Crystal  Space group  Case  Functional  Remark  (+/0) defect level above the top of the valence band [eV]
diarsenic trisulfide (As2S3)  P-1, No. 2  Ga on the As site  ML-hybrid DFT (HSE06)  further charges may be stable  0.34